Estimates, from a fitted model

Columns: ML-estimated Young's modulus [GPa]; ML-estimated maximum zone-centre phonon frequency [cm⁻¹]; ML-estimated melting temperature T_m [K]; ML-estimated bulk modulus [GPa]; ML-estimated enthalpy of formation from the elements [eV/atom]
Fe0.73Co0.27: 211 306 1710 170 -0.06
S0.15O0.85: 11.2 1597 159 6.4 -0.32
FeCO2: 88 1463 1141 77 -1.2
InPd2: 115 203 1469 145 -0.58
Eu8In4Cl3N5: 75 386 1361 51 -1.3
V2CdO5: 98 940 1654 91 -2.2
Al6Si: 77 346 848 81 -0.02
Ti0.75Cr0.25C: 447 705 2865 251 -0.76